Estimated by a model fitted to DFT

Formula & Space group & System & Method & Remark & Result \\
\hline
HfO$_2$ & Pca2$_1$ & C–Co complex (C$_{\mathrm{Hf}}$–Co$_{\mathrm{i}}$) & ML-estimated HSE06 & shallow levels aren't counted & (2−/3−) CTL above the VBM 4.68 eV \\
monoclinic ZrO2 & P21/c & Be on Zr's site next to Lu on Zr's site & ML-HSE06 & shallow levels aren't counted & (+/0) CTL above the VBM 0.69 eV \\
4H-SiC & P6$_3$mc & F–Ni complex (F$_{\mathrm{i}}$–Ni$_{\mathrm{i}}$) & ML-HSE06 & shallow levels aren't counted & (0/−) CTL above the VBM 1.64 eV \\
α-quartz GeO$_2$ & - & S–O complex (S$_{\mathrm{O}}$–O$_{\mathrm{i}}$) & surrogate HSE06 & shallow levels aren't counted & (0/2−) CTL above the VBM 4.32 eV \\